- Cu (110)/1L MoSe2 junction: ML-r2SCAN+rVV10 unrelaxed separation energy per unit area 1.0 J/m²
- Ti3C2Cl2/1L BiOBr junction: ML-r2SCAN+rVV10 unrelaxed separation energy per unit area 0.2 J/m²
- monolayer α-In2Se3 (octahedral In down) on CoSi2(111): ML-r2SCAN+rVV10 unrelaxed separation energy per unit area 1.2 J/m²
- NbS2/1L HfSe2 junction: ML-r2SCAN+rVV10 unrelaxed separation energy per unit area 0.3 J/m²
- Ir (111)/1L ZrS2 junction: ML-r2SCAN+rVV10 unrelaxed separation energy per unit area 1.7 J/m²
- TaN (100)/1L MoSi2N4 junction: ML-r2SCAN+rVV10 unrelaxed separation energy per unit area 0.9 J/m²
- PdBi2/1L h-BN junction: ML-r2SCAN+rVV10 unrelaxed separation energy per unit area 0.3 J/m²
- Pb (110)/1L ZrNCl junction: ML-r2SCAN+rVV10 unrelaxed separation energy per unit area 0.3 J/m²
- Ni (111)/1L ZrSe2 junction: ML-r2SCAN+rVV10 unrelaxed separation energy per unit area 1.3 J/m²
- Co (0001)/1L PdS2 junction: ML-r2SCAN+rVV10 unrelaxed separation energy per unit area 2.2 J/m²
- Sn (101)/1L GeSe junction: ML-r2SCAN+rVV10 unrelaxed separation energy per unit area 0.5 J/m²
- Au (110)/1L HfS2 junction: ML-r2SCAN+rVV10 unrelaxed separation energy per unit area 0.7 J/m²
- PdBi2/1L ZrS3 junction: ML-r2SCAN+rVV10 unrelaxed separation energy per unit area 0.4 J/m²
- NiSi2 (111)/1L WSSe (S side down) junction: ML-r2SCAN+rVV10 unrelaxed separation energy per unit area 0.4 J/m²
- monolayer WS2 on NbC(100): ML-r2SCAN+rVV10 unrelaxed separation energy per unit area 0.6 J/m²
- Sb (0001)/1L PtSe2 junction: ML-r2SCAN+rVV10 unrelaxed separation energy per unit area 0.3 J/m²
- Co (0001)/1L Sb2Te3 junction: ML-r2SCAN+rVV10 unrelaxed separation energy per unit area 1.5 J/m²
- Au (111)/1L GeSe junction: ML-r2SCAN+rVV10 unrelaxed separation energy per unit area 0.9 J/m²
- TiTe2/1L PtS2 junction: ML-r2SCAN+rVV10 unrelaxed separation energy per unit area 0.3 J/m²
- monolayer WSSe (Se side down) on Ir(100): ML-r2SCAN+rVV10 unrelaxed separation energy per unit area 1.4 J/m²
- NbN (100)/1L WSe2 junction: ML-r2SCAN+rVV10 unrelaxed separation energy per unit area 0.9 J/m²
- Fe (110)/1L ZrSe2 junction: ML-r2SCAN+rVV10 unrelaxed separation energy per unit area 1.6 J/m²
- MoSi2 (110)/1L HfSe2 junction: ML-r2SCAN+rVV10 unrelaxed separation energy per unit area 0.7 J/m²
- Al (111)/1L SnS2 junction: ML-r2SCAN+rVV10 unrelaxed separation energy per unit area 6.7 J/m²
- monolayer PdS2 on Ta2Se: ML-r2SCAN+rVV10 unrelaxed separation energy per unit area 0.3 J/m²
- Zn (0001)/1L InSe junction: ML-r2SCAN+rVV10 unrelaxed separation energy per unit area 0.3 J/m²
- TiS2/1L GaTe junction: ML-r2SCAN+rVV10 unrelaxed separation energy per unit area 0.2 J/m²
- Ni (100)/1L HfS2 junction: ML-r2SCAN+rVV10 unrelaxed separation energy per unit area 1.8 J/m²
- Au (110)/1L BiOBr junction: ML-r2SCAN+rVV10 unrelaxed separation energy per unit area 0.5 J/m²
- Fe (100)/1L antimonene junction: ML-r2SCAN+rVV10 unrelaxed separation energy per unit area 2.7 J/m²
- Bi (0001)/1L BiOCl junction: ML-r2SCAN+rVV10 unrelaxed separation energy per unit area 0.3 J/m²
- Os (0001)/1L PdSe2 junction: ML-r2SCAN+rVV10 unrelaxed separation energy per unit area 3.6 J/m²